ML-r²SCAN with HSE06 band edges gives an interstitial H atom (H_i) in monoclinic Nb2O5 (diniobium pentoxide) (C2/c) (remark: further charges may be stable) a transition level above valence band (+1/0) of 3.71 eV. ML-r2SCAN predicts that a (0 0 1) slab of monoclinic Mg29Be3Ge4 (Cm) has an adsorption energy of F by r2SCAN of -2.21 eV. ML-r²SCAN+rVV10 gives tetragonal CaY2Se4 (I-42d) (remark: without LO-TO splitting) a highest zone-center phonon of 215 cm⁻¹. ML-r2SCAN gives trigonal CsGd(SO4)2 (caesium gadolinium sulfate) (P-3) a shear modulus of 14.6 GPa. ML-r2SCAN predicts that Sc5ZrIr6 (Cmmm) has a shear modulus of 68 GPa. ML-r²SCAN with HSE06 band edges gives the ZnO (10-10)/YH2 interface (remark: this method failed a lab check) an electron barrier of -0.21 eV. an ML model of a dielectric-dependent hybrid + SOC predicts that β-Al2O3/β-Al0.75In0.25GaO3 on β-In2O3(010) (remark: this method failed a lab check) has a hole barrier from the first layer into the second of -0.19 eV. ML-r²SCAN+rVV10 predicts that a (1 1 0) slab of tetragonal BeGeAs2 (I-42d) has an ionization energy of 5.31 eV.